Calculated results with some random noise added

* alpha-Al2O3 (space group R-3c, #167), Mg_Al–Ge_Al pair: approximate HSE06 transition level (0/2-) above Ev 5.74 eV
* Si-I, Si_i–Au_Si pair: approximate HSE06 (remark: Au_Si–Si_i(+1) has rearranged away from the named sites) binding energy of the complex for p-type limit, EF = Ev (positive means attraction) 2.62 eV
* 2H-WSe2, V_W–P_Se pair: approximate HSE06 (remark: P_Se–v_W(-3) may not be converged; P_Se–v_W can rearrange into a lower defect) binding energy of the complex for n-type limit, EF = Ec (positive means attraction) -0.56 eV
* alpha-quartz SiO2 (space group P3221, #154), Cu_i–N_O pair: approximate HSE06 binding energy of the complex for p-type limit, EF = Ev (positive means attraction) 0.1 eV
* fluorite-type CaF2, Sn hopping between interstitial positions, q=0: approximate r2SCAN (remark: r2SCAN's barrier changed by -0.34 eV from the smaller supercell to the larger, so it may not be converged in the cell's size) barrier to long-range migration in three dimensions 1.22 eV
* wurtzite GaN (space group P63mc, #186), V_Ga–Be_Ga pair: approximate HSE06 (remark: Be_Ga–v_Ga(-4) may not be converged; Be_Ga–v_Ga can rearrange into a lower defect) transition level (3-/4-) above Ev 3.57 eV
* β-Ga2O3, In_Ga–F_O pair: approximate HSE06 binding energy of the complex for EF = Ev + Eg/2 (positive means attraction) 0.02 eV
* MgO (space group Fm-3m, #225), H_i–N_O pair: approximate HSE06 transition level (0/2-) above Ev 6.46 eV
* monoclinic ZrO2 (space group P21/c), O vacancy: approximate HSE06 double donor level (2+/+) above Ev 4.07 eV
* 4H-SiC, H_i–Mg_Si pair: approximate HSE06 donor level (+/0) above Ev -0.45 eV
* bixbyite Sc2O3, Ca–vacancy pair moving on the Sc sublattice, q=-4: approximate HSE06 (remark: The guest and the vacancy have formal charges of one sign, so they may repel, and be kept together only by the definition) barrier to long-range migration in three dimensions 2.48 eV
* polar orthorhombic HfO2, Ti–vacancy pair moving on the Hf sublattice, q=-4: approximate HSE06 migration barrier Em in the [0 0 1] direction 2.15 eV
* w-AlN, V_Al–Ca_Al pair: approximate HSE06 (remark: the host may rearrange around Ca_Al–v_Al(0); Ca_Al–v_Al can rearrange into a lower defect; v_Al can rearrange into a lower defect) binding energy of the complex for neutral pair from neutral constituents (positive means attraction) 1.21 eV
* cubic diamond (C), Si_C–Be_C pair: approximate HSE06 binding energy of the complex for Be_C⁻ + Si_C⁰ → (Be_C-Si_C)⁻ (positive means attraction) 0.04 eV
* zinc-blende AlAs, Be–vacancy pair moving on the Al sublattice, q=-4: approximate r2SCAN (remark: The guest and the vacancy have formal charges of one sign, so they may repel, and be kept together only by the definition) barrier to long-range migration in three dimensions 1.54 eV
* bcc Nb, Ru–vacancy pair moving on the Nb sublattice: approximate r2SCAN barrier to long-range migration in three dimensions 1.39 eV
* SiGe (space group F-43m), Br migration by the interstitial mechanism, ordered zinc-blende, charge +1: approximate HSE06 (remark: At the highest saddle the closed shell isn't the lowest electronic state) barrier to long-range migration in three dimensions 2.07 eV
* rutile TiO2, Mg_Ti–F_O pair: approximate HSE06 (remark: sensitive to the host's soft mode; the host may rearrange around F_O–Mg_Ti(+1)) binding energy of the complex for F_O⁺ + Mg_Ti⁰ → (F_O-Mg_Ti)⁺ (positive means attraction) 0.25 eV
* HfZrO4 (space group Pc), Al on Zr's site next to Ti on Hf's site, an ordered alloy: approximate HSE06 (remark: the host may rearrange around Al_Zr–Ti_Hf(+1)) binding energy of the complex for Al_Zr⁰ + Ti_Hf⁺ → (Al_Zr-Ti_Hf)⁺ (positive means attraction) 0.48 eV
* cubic ZnSe, H_i–V_Zn pair: approximate HSE06 binding energy of the complex for neutral pair from neutral constituents (positive means attraction) 3.59 eV
* zinc-blende BAs, K hopping between interstitial positions, q=+1: approximate r2SCAN barrier to long-range migration in three dimensions 1.5 eV
* zinc-blende GaAs (space group F-43m, #216), S_As–B_Ga pair: approximate HSE06 binding energy of the complex for EF = Ev + Eg/2 (positive means attraction) -0.22 eV
* cubic CdTe, V_Te–P_Te pair: approximate HSE06 binding energy of the complex for neutral pair from neutral constituents (positive means attraction) 1.05 eV
* tetragonal SrTiO3 (space group I4/mcm, #140), Na_Sr–Mg_Ti pair: approximate HSE06 (remark: sensitive to the host's soft mode; the perfect host can distort, which the reference lacks; the host may rearrange around Mg_Ti–Na_Sr(-1); the host may rearrange around Mg_Ti(0)) binding energy of the complex for Mg_Ti⁰ + Na_Sr⁻ → (Mg_Ti-Na_Sr)⁻ (positive means attraction) 0.53 eV
* SnO (space group P4/nmm), K migration by the interstitial mechanism, tetragonal, charge +1: approximate r2SCAN 2D migration barrier in the (0 0 1) plane 0.23 eV
* Rh (space group Fm-3m), Ru migration by the vacancy mechanism, fcc, on Rh's site, paired with a vacancy of Rh: approximate r2SCAN barrier to long-range migration in three dimensions 1.91 eV
* InGaZnO4 (space group P2/m, #10), Sn_In–F_O pair, alloy with ordered site occupancy: approximate HSE06 (remark: at or just beyond a band edge in HSE06) transition level (2+/0) below Ec -0.01 eV